formula & space group & case & theory & remark & result \\
\hline
TiN(001)/MoB(110) & - & - & ML-r2SCAN+rVV10 & this method failed a lab check & work of separation 2.19 J/m² \\
amorphous Si70Al20B10 oxide & - & - & ML-DFT (r2SCAN) & a learned potential made the glass & static dielectric constant 4.22 \\
glassy 62.2ZnO-11.1In$_2$O$_3$-18.9WO$_3$-7.8SnO$_2$ (mol%) & - & - & ML-r2SCAN with HSE06's shift & a learned potential made the glass; this method failed a lab check & predicted Tauc gap 3.25 eV \\
amorphous Zr82Sb18 oxide & - & - & ML-r2SCAN+rVV10 & a learned potential made the glass & density 5.57 g/cm³ \\
largely disordered Zr$_3$Rh gate on Al$_2$O$_3$ & - & - & ML-DFT (r2SCAN) & a learned potential made the glass; this method failed a lab check & effective work function 3.62 eV \\
HgCrTeO$_6$ & #15 & F-on-O substitution & ML-DD-RSH-CAM & further charges may be stable & transition level above valence band (+1/0) 2.42 eV \\
Ta$_3$NbInO$_{10}$ & #164 & - & ML-DFT (r2SCAN) & - & predicted band gap 0.00 eV \\
LiEuNiF$_6$ & #163 & - & ML-hybrid DFT (HSE06) & - & electronic permittivity 2.32 \\
Mg$_2$ZrO$_4$(100) surface & #12 & from the bulk band edges & ML-hybrid DFT (HSE06) & - & ionization potential 7.32 eV \\
orthorhombic gadolinium fluoride & - & O-on-F substitution & ML-DD-RSH-CAM & further charges may be stable & transition level above valence band (+1/0) 4.00 eV \\
Rb3NiH5 & P4/mbm & - & ML-DFT (r2SCAN) & without LO-TO splitting & top optical phonon 1869 cm⁻¹ \\
Nd$_2$(SnF$_2$)$_5$(AsF$_6$)$_6$ & #12 & - & ML-r2SCAN+rVV10 & - & mean electron mass 1.70 electron masses \\